Estimates, from a fitted model

For each compound: ML-estimated hardness [GPa]; ML-estimated volume per atom [Å³]
LaNi6 is 4.79 13.9
Ti1.08Nb0.9Ni0.1608Cr3.8592 is 9.1 13.8
Cs2NdCu3Fe4 is 2.87 24
Re5SiB2 is 17.1 11.9
SmAl2Pd is 5.3 19.4
Os2N is 11.9 11.7
BaP2PbO7 is 3.40 14.5
Ta0.8V0.2C is 34.5 10.7
ErCoGe4 is 5.4 17.4
V2O1.5S3.5 is 3.23 18.1
Ho2Ti (No. 194) is 0.97 26
CdSiN2 (No. 33) is 12.3 11.8
In0.6H6C5.4 (No. 14) is 1.33 10.6
BaSmS3Ag is 2.25 25
Si3P4 is 8.6 19.0
Zr0.85Nb0.15Co (No. 225) is 7.7 15.9
Co0.03Mo0.97 is 2.82 15.4
Hf0.3Nb0.7B2 is 23.2 9.2
Lu7Mn2Te2 is 4.10 25
Bi1.37Sb0.55Pt0.85Tl0.15 is 3.25 26
SrLaCuS3 is 2.65 23
LaMg2PSe6 is 2.82 25
In0.39Fe1.61O3 (No. 12) is 8.4 11.1
Ce2Ga2O7 is 9.8 12.2